Estimates, from a fitted model

Columns: ML-estimated band gap [eV]; ML-estimated Youngs modulus [GPa]
CuIn0.93Zn0.07Te2 = 1.0 52
NaBi0.25Sb0.75Te2 = 0.33 37.0
Ag2MoSe4 = 1.3 26.3
ScBSe0.15O2.85 = 4.6 165
In0.927Te0.06S0.94 = 1.6 50
EuErCu0.95Ag0.05S3 = 2.0 83
AuK2SbS4 = 2.0 22.7
Cs3N = 1.0 10.2
VZrN3 = 1.5 200
Ga5AgSe8 = 1.9 56
AgVTl2O4 = 2.5 31.8
Si5SbP = 0.8 118
CaHgSe2 = 1.8 50.0
GaP0.95As0.05 = 2.2 135
InCd3P3 = 0.9 68
InGa2Se4 = 2.2 47.9
CuMn2S2F2 = 1.7 71
Hg3Sn2Cs2S8 = 2.6 27.8
CsNbW0.9Te0.1O6 = 3.4 122
Cs0.8Rb0.2 = 3.3 2.10
Cd0.59Hg0.41Se = 0.77 43.3
CdCeCsS3 = 2.7 38.6
TlIn3Te3.75O1.25 = 1.1 29.1
Na12Sr3Sb2Sn4S20 = 2.5 39.9